Neural-network predictions.

| Crystal | Method | Remark | Work of separation [J/m²] |
|---|---|---|---|
| P63/mmc Ti(0001) on I4/mmm NbPd3(112), fit 2 | ML-r2SCAN+rVV10 | this method failed a lab check | 4.84 |